Properties predicted by machine learning for materials that may not exist (not first-principles results).

When Li2MgGeTe4 (space group I-42m) is calculated with ML-DFT (r2SCAN), the compression modulus is 27.9 GPa.
When a-ZrO2 with a CoPt metal gate, with 2 O/nm² at the interface is calculated with ML-DFT (r2SCAN) (remark: a learned potential made the glass), the work of adhesion Wad for rigid separation is 2.24 J m⁻².
When LaBi3O6 (space group I-42m) is calculated with ML-hybrid DFT (HSE06), the electronic part of the relative permittivity (εel) is 5.17.
We ran ML-hybrid DFT (HSE06) on V3PoTe6Se3O2 (space group Immm) and found that its predicted band gap Eg is 0.00 eV.
When the point defect V_S[0] in HoMo6S8 (space group R-3) (S-rich growth conditions) is calculated with ML-DFT (r2SCAN), the E_f is 3.25 eV.
When 2L-SbS is calculated with ML-r2SCAN+rVV10 (remark: this method failed a lab check), the work of separation is 0.353 J m⁻².
When AgMg(110)/Li2SiO3(100) is calculated with ML-r2SCAN+rVV10 with HSE06 band edges, the barrier height ΦBn is 2.42 eV.
When the (010) surface plane of FeRh6Al5 (space group Cmmm) is calculated with ML-DFT (r2SCAN), the r²SCAN ΔE_ads(F) is -1.06 eV.
We ran ML-DFT (r2SCAN) on YAu2TaGa (space group P4/nmm) and found that its Drude plasma energy ħΩ_p is 3.78 eV.
We ran ML-DFT (r2SCAN) on a dilute solid solution of silver in palladium and found that its dissolution energy from the elemental solute is -0.01 eV.
When interstitial H in Zn3InGaO6 (space group R3m) is calculated with ML-r2SCAN with HSE06 band edges (remark: further charges may be stable), the transition level ε(+/0) measured from the VBM is 2.78 eV.
We ran an ML model of the study of adsorption in HSE06+D4 (starting from r2SCAN's structures) on the (041) surface plane of TiTa14W (space group Cmmm) and found that its ΔE_ads of C (HSE06-D4) is 0.23 eV.
When the (102) surface of CsSi2B2O8 (space group P21/m) is calculated with ML-DFT (r2SCAN), the surface energy per unit area is 0.55 J m⁻².
We ran ML-r2SCAN+rVV10 on columbite CaNb2O6(100) with a perovskite YScO3(100) overlayer, coincidence cell 4 (remark: this method failed a lab check) and found that its work of separation is 1.27 J m⁻².
We ran ML-DFT (r2SCAN) on the (110) surface plane of BaNi2Pt4 (space group P42/mnm) and found that its work function is 3.50 eV.
We ran ML-r2SCAN+rVV10 on ML α-In2Se3 (octahedral In down)/Mo(111) and found that its work of adhesion W_adh for rigid separation is 4.28 J m⁻².
When the point defect As_S in Ag3NbS4 (space group P-43m) is calculated with ML-r2SCAN+rVV10 with HSE06 band edges (remark: further charges may be stable), the transition level ε(0/−) measured from the VBM is 1.03 eV.
When Rb4Y5O10 (space group P-1) is calculated with ML-r2SCAN+U, the G-modulus is 36.2 GPa.
When a single O ↔ As site swap in cobalt orthoarsenate (space group I-4) (charge: 0) is calculated with ML-r2SCAN+U, the energy required to interchange two atoms on nearby lattice sites is 9.24 eV.
When the point defect V_P[0] in Ca2Cu2PSeS2 (space group P-1) (P-rich growth conditions) is calculated with ML-DFT (r2SCAN), the E_f is 1.42 eV.
We ran ML-r2SCAN+rVV10 on Li2Si3Ag4Pb3S12 (space group P4mm) (remark: without LO-TO splitting) and found that its highest optical phonon frequency at Γ is 582 cm^-1.
We ran ML-DFT (r2SCAN) on ScNb2Pd (space group P4/mmm) and found that its Drude plasma energy ħΩ_p is 4.82 eV.
When the point defect Ni_Bi in Bi2Al4O9 (space group Pbam) is calculated with ML-r2SCAN with HSE06 band edges (remark: further charges may be stable), the transition level ε(0/−) measured from the VBM is 1.55 eV.
When ordered In0.8Al0.2N (space group P21) is calculated with ML-DFT (r2SCAN), the electronic contribution to the dielectric constant from r2SCAN is 7.07.